ML-r2SCAN meta-GGA gives Ag2AsSe3 (P-1) a direction-averaged phonon thermal conductivity of the isotopically pure crystal at room temperature from the Boltzmann transport equation with r2SCAN of 0.44 W/m·K.
ML-r2SCAN meta-GGA gives Ca6Al3Si8N18 (P1) a mh of 3.9 mₑ.
ML-r2SCAN+rVV10 predicts that P4/nmm ZrSiSe(001) on I-42d CuPN2(101) (remark: this method failed a lab check) has an interfacial work of separation of 0.76 J/m^2.
ML-r2SCAN+rVV10 predicts that melt-quenched amorphous Ge₀.₄₅Nb₀.₃₄P₀.₂₁Ox (remark: a learned potential made the glass) has a density (d) of 3.61 g cm⁻³.
ML-r2SCAN meta-GGA gives V_Cu× in CuCrTiS₄ (Cm) (Cu-rich) an E_f of 0.58 eV.
ML-r2SCAN+rVV10 with HSE06 band edges gives 1L-GeSe on a Mo(111) electrode (remark: this method failed a lab check) an n-type barrier height of 1.04 eV.
ML-r2SCAN meta-GGA gives InTe2 (Ima2) (temperature: 300) a direction-averaged phonon thermal conductivity of the isotopically pure crystal at room temperature from the Boltzmann transport equation with r2SCAN of 0.99 W/m·K.
ML-HSE06 hybrid DFT gives PrCrTeO₆ (P3̄1c) (remark: 4f levels left out) a predicted band-gap energy of 4.44 eV.
an ML model of a dielectric-dependent hybrid+SOC predicts that Sr0.5Pb0.5TiO3/LaAlO3 on SrTiO3(001) (remark: this method failed a lab check) has a CBO (LaAlO₃ relative to Sr₀.₅Pb₀.₅TiO₃) of 1.79 eV.
ML-r2SCAN with HSE06 band edges predicts that V_As in zinc tin diarsenide (ZnSnAs₂) (I4̄2d) (remark: further charges may be stable) has a (0/+) defect level above the top of the valence band of 0.33 eV.
ML-r2SCAN+rVV10 gives melt-quenched amorphous Al₀.₄₆Hf₀.₃₈Ta₀.₁₆Ox (remark: a learned potential made the glass) a density (d) of 6.86 g cm⁻³.
ML-r2SCAN+rVV10 gives Rb2Al2Sb2O7 (P-3m1) (remark: without LO-TO splitting) a highest Γ-point phonon frequency of 992 1/cm.
ML-r2SCAN meta-GGA predicts that Ni₂Zn₃Si (Fd3̄m) has a resistivity ρ at 300 K of 14.4 micro-ohm cm.
ML-r2SCAN+rVV10 with HSE06 band edges predicts that S on F's site in BaSb2F12 (P-1) (in the growth that favours it most) (remark: further charges may be stable) has a formation energy (EF = Eg/2) of 1.79 eV.
ML-r2SCAN meta-GGA predicts that AlTa3(PO4)6 (P-421m) has a modulus of rigidity of 54 GPa.
ML-r2SCAN+rVV10 with HSE06 band edges predicts that the trigonal Si₃N₄(101̄0)/tetragonal Ba₄Sb₂O(001) heterointerface, fit 2 has a VBO (Si₃N₄ relative to Ba₄Sb₂O) of -2.70 eV.
ML-HSE06, on the structure from r2SCAN gives GdYO2(O2) (Cm) a high-frequency dielectric constant (HSE06) of 3.75.
ML-r2SCAN meta-GGA gives YCo₅Ga₇ (Imm2) a Drude plasma frequency of 3.15 eV.
ML-r2SCAN+rVV10 gives Al2Zn4Ag2Ge2Te11 (P-3m1) a mh of 0.65 mₑ.
ML-PBEsol+SOC predicts that Y4SiSe3 (Cmmm) has a resistivity ρ at 300 K of 22.0 micro-ohm cm.
ML-r2SCAN meta-GGA gives amorphous Si77Al12Nb11 oxynitride with 22% N (remark: a learned potential made the glass) a low-frequency dielectric constant of 6.26.
ML-HSE06 hybrid DFT predicts that As on S's site in SrS3 (Aea2) (remark: further charges may be stable) has a (−/0) defect level above the top of the valence band of 0.93 eV.
ML-r2SCAN+rVV10 with HSE06 band edges gives the orthorhombic SrSnO₃(010)/tetragonal SnF₄(001) heterointerface a VBO (SrSnO₃ relative to SnF₄) of 4.27 eV.
ML-r2SCAN+rVV10 with HSE06 band edges predicts that 1L-BiOI on a Td-WTe₂ electrode (remark: this method failed a lab check) has an n-type barrier height of -0.10 eV.
ML-G0W0 with spin-orbit coupling predicts that ZnBeS2 (Pnma) has a predicted band-gap energy of 4.68 eV.
ML-r2SCAN+rVV10 predicts that melt-quenched amorphous Te₀.₅₆Se₀.₂₆Ge₀.₁₈ (remark: a learned potential made the glass) has a ΔE_form of 0.00 eV per atom.
ML-r2SCAN+rVV10 predicts that an Al(111)/Co2Si-type Ni₂Si(101) stack (remark: this method failed a lab check) has an interfacial work of separation of 3.14 J/m^2.
ML-r2SCAN+U gives MgV4SbP3O20 (P1) a predicted band-gap energy of 0.84 eV.
ML-r2SCAN meta-GGA gives ZrSi2N4 (P6122) a modulus of rigidity of 111 GPa.
ML-HSE06 hybrid DFT predicts that the (013) surface of ScAl2N3 (Amm2) (from the bulk band edges) has an ionization potential (IP) of 5.22 eV.
ML-r2SCAN+rVV10 gives melt-quenched amorphous Zr₀.₄₄Ti₀.₃₃Hf₀.₁₈Ta₀.₀₅Ox (remark: a learned potential made the glass) an E-modulus of 133 GPa.
ML-r2SCAN meta-GGA predicts that K₃WN₃ (Cmcm) has a direction-averaged phonon thermal conductivity of the isotopically pure crystal at room temperature from the Boltzmann transport equation with r2SCAN of 2.13 W/m·K.